Machine-learning estimates, not calculations

GaAs (space group F-43m), Cl_As–V_As complex [-1], zinc-blende
functional: estimated r2SCAN
kinetic barrier to long-range diffusion: 2.72 eV

BAs, Ge_B bound to a nearest-neighbour B vacancy [-1], zinc-blende
functional: ML-estimated HSE06
energy barrier for diffusion (excluding formation): 3.73 eV

Au (space group Fm-3m), vacancy-assisted Te on Au sites (with V_Au), fcc
functional: ML-predicted r2SCAN
long-range migration barrier: 0.64 eV

polar orthorhombic HfO2, W interstitial in the +1 charge state
functional: ML-estimated HSE06
diffusion barrier: 2.63 eV

SiC (space group P63mc), Hf in interstitial configuration in the +2 charge state, 4H
functional: ML-predicted r2SCAN
activation energy for migration: 2.1 eV

cuprite Cu2O, Mn atom at an interstitial site, q = +1
functional: surrogate r2SCAN
migration barrier: 0.55 eV

orthorhombic Si2N2O, Se_N–V_N pair in the 0 charge state
functional: estimated HSE06
migration energy: 4.82 eV

ZnSe, Ru in interstitial configuration with charge +1, zinc-blende
functional: surrogate r2SCAN
migration barrier: 0.61 eV

La2O3 (space group P-3m1), C migration by the interstitial mechanism, hexagonal, charge 0
functional: ML-r2SCAN
migration energy: 1.55 eV

Si (space group Fd-3m), Cl_i^-1, diamond-cubic
functional: estimated r2SCAN
diffusion barrier: 1.1 eV

SiGe (space group F-43m), +3 state of Fe on interstitial sites, ordered zinc-blende
functional: ML-r2SCAN
hopping barrier for long-range diffusion: 0.9 eV

AlAs, Ga substituting Al and migrating via a Al vacancy in the -3 charge state, zinc-blende
functional: ML-r2SCAN
migration energy: 1.92 eV